Estimates, from a fitted model

# ML-estimated Hill shear modulus [GPa]
Al₂Fe | 89
Ge4Mo9 | 113
cubic Si₀.₉₉Ge₀.₀₁ [Fd-3m] | 64
BaC₁₀ | 91
Co₀.₉₆C₀.₀₄ | 78